Machine-learning estimates, not calculations

* polar orthorhombic hafnium oxide in Pca2₁, (Sr_Hf–Beᵢ) defect complex: ML-estimated HSE06 hybrid DFT association energy (Sr_Hf⁺ + Beᵢ²⁺ -> (Sr_Hf–Beᵢ)³⁺, energy released on pairing) 0.01 eV